| Formula | Symmetry | Case | Theory | Remark | Result |
|---|---|---|---|---|---|
| BTe3Y4 | Cmmm | - | ML-r2SCAN+rVV10 | - | B_0 67 GPa |
| YZn (100)/yttrium orthovanadate (100) interface | - | - | ML-r2SCAN+rVV10 | this method failed a lab check | interfacial work of separation 2.06 J m-2 |
| CdBeS2 (cadmium beryllium sulfide) | Pmc2_1 | at T = 300 K | ML-r2SCAN | - | isotopically pure lattice thermal conductivity 10.5 W/(m·K) |
| ZrOS | P213 | - | ML-r2SCAN | - | B_0 144 GPa |
| Ba3Ca3MgO18SrV4 | P2_1/m | - | ML-r2SCAN+U | - | B_0 82 GPa |
| non-crystalline Si-Al-Mg-O (cation ratio Si:Al:Mg = 77:19:4) | - | - | ML-r2SCAN | a learned potential made the glass | per-atom formation energy -2.94 eV per atom |
| SrHf0.5Ti0.5O3/SrZr0.75Hf0.25O3 on KNbO3(001) | - | - | an ML model of a dielectric-dependent hybrid+SOC | this method failed a lab check | barrier height for electrons going from SrHf0.5Ti0.5O3 to SrZr0.75Hf0.25O3 0.97 eV |
| palladium (111)/magnesium tungstate (010) (wolframite type) stack | - | - | ML-r2SCAN+rVV10 with HSE06 band edges | - | electron injection barrier 1.37 eV |